1. a-Ga₃₆Sb₁₂Se₅₂: ML-r²SCAN (remark: a learned potential made the glass) static dielectric constant 15.3
2. In0.9375Al0.0625P/ZnS0.9375Te0.0625 on ZnS(001): ML-HSE06 with spin–orbit coupling (remark: this method failed a lab check) CBO (ZnS₀.₉₃₇₅Te₀.₀₆₂₅ − In₀.₉₃₇₅Al₀.₀₆₂₅P) 0.54 eV
3. CaSc₆In₅Sn₃ [I4, no. 79]: ML-r²SCAN bare plasma frequency ωpl 2.50 eV
4. NbSn2 on Ge(110): ML-r2SCAN with HSE06 band edges (remark: this method failed a lab check) n-type Schottky barrier height 0.61 eV
5. TaCr₃ [P2₁/c, no. 14]: ML-r²SCAN electron-phonon resistivity at 300 K 23.8 μΩ-cm
6. Sr₄CuAgBi₂ [P4/mmm, no. 123], neutral V_Ag center, Ag-rich: ML-r2SCAN+rVV10 formation energy E_f 0.02 eV
7. Li₈As₂Po [Immm, no. 71], Po_Li–Li_Po double antisite, charge: 0: ML-r2SCAN+rVV10 total energy change on exchanging the positions of two nearby atoms 3.78 eV
8. CdGaSbSe [R3m, no. 160], Se_Sb center: ML-HSE (remark: further charges may be stable) donor level (+/0) above Ev 0.97 eV
9. Ba₂Sc₃Si₃SbO₁₅ [Pmm2, no. 25], P_Sc center: ML-DD-RSH-CAM (remark: further charges may be stable) acceptor level (0/−) above Ev 6.80 eV
10. AlN (aluminum nitride) [Fm3̄m, no. 225], S_N center: ML-r2SCAN with HSE06 band edges (remark: further charges may be stable) donor level (+/0) above Ev 5.65 eV
11. K₂ZrS₃ [Cmcm, no. 63]: ML-r2SCAN+rVV10 (remark: without LO-TO splitting) top zone-centre optical mode 411 cm^-1
12. C₂₇H₂₇FO₄ [P1, no. 1]: ML-r2SCAN+rVV10 effective hole mass 15.4 mₑ
13. AsF5 [C2/c], at 300 K: ML-r2SCAN+rVV10 lattice contribution to thermal conductivity in the isotopically pure limit 1.27 W m-1 K-1
14. K₂Sc₃Si [C2, no. 5]: ML-GGA-PBEsol bulk modulus K 15.1 GPa
15. Li₂PdP [R3̄m, no. 166]: ML-r²SCAN bulk modulus K 73 GPa
16. amorphous Bi50La27Ni23 oxide: ML-r2SCAN+rVV10 (remark: a learned potential made the glass) ΔEf -1.99 eV per atom
17. amorphous 84.6SiO₂-9.9La₂O₃-5.5MgO (mol%): ML-r2SCAN+rVV10 (remark: a learned potential made the glass) Young's modulus E 68 GPa
18. amorphous Ti77Ta15Nb8 oxide: ML-r2SCAN+rVV10 (remark: a learned potential made the glass) ΔEf -3.22 eV per atom
19. Sn₃RhAl₃Si₂ [P6̄2m, no. 189], (202̄1)-oriented surface: ML-r²SCAN specific surface energy 0.65 J/m²
20. Sr₇MgGa₁₈AgPd₂₁ [P4/nmm, no. 129], (201)-oriented surface: ML-r²SCAN work function φ 3.66 eV
21. HfRh/Si (111), with interfacial B: ML-r2SCAN with HSE06 band edges (remark: this method failed a lab check) n-type Schottky barrier height 0.54 eV
22. Ga₀.₀₆₂₅In₀.₉₃₇₅As/In₀.₂₅Al₀.₇₅As₀.₇₅Sb₀.₂₅ heterojunction, strained to InP (001): ML-HSE06 with spin–orbit coupling (remark: this method failed a lab check) VBO (In₀.₉₃₇₅Ga₀.₀₆₂₅As − In₀.₂₅Al₀.₇₅As₀.₇₅Sb₀.₂₅) 0.19 eV
23. Cs₂Ga₂As₂O [Pc, no. 7]: ML-r²SCAN average electron effective mass 0.246 mₑ
24. Pnma TiSi(001) on P4/mmm NbIr(110): ML-r2SCAN+rVV10 (remark: this method failed a lab check) work of separation W_sep 4.15 J/m²
25. amorphous 84Nb₂O₅-16La₂O₃ (mol%): ML-r2SCAN+rVV10 (remark: a learned potential made the glass) Young's modulus E 68 GPa
26. Ba₂RhZn [R3m, no. 160]: ML-r2SCAN+rVV10 bare plasma frequency ωpl 2.83 eV
27. amorphous 79.5SiO₂–14.5Al₂O₃–6Sc₂O₃ (mol%): ML-HSE (remark: a learned potential made the glass) predicted Eg (with band tails) 5.73 eV
28. amorphous Al51Sb49 oxynitride with 36% N: an ML model of a learned potential ρ 4.42 g/cc
29. Sr₂₃Si₆Ge₃O₄₄ [P3m1, no. 156]: ML-r²SCAN total (electronic + ionic) dielectric constant 12.5
30. Ca₄ZrN₄ [P1̄, no. 2]: ML-r²SCAN average electron effective mass 0.46 mₑ
31. BaPtZnSn₂ [P4/nmm, no. 129], (001)-oriented surface: ML-r²SCAN specific surface energy 0.88 J/m²
32. BiAl₂S₄ [P4/nnc, no. 126]: ML-r²SCAN total (electronic + ionic) dielectric constant 13.5